| formula | symmetry | functional | resistivity times mean free path along best axis [×10⁻¹⁶ Ω m²] |
|---|---|---|---|
| Y2Ni10Sn5W | Cm | ML-r2SCAN | 17.7 |
| Sc$_2$Zr$_4$S$_3$N$_3$ | C2/c, #15 | ML-r2SCAN | 15.8 |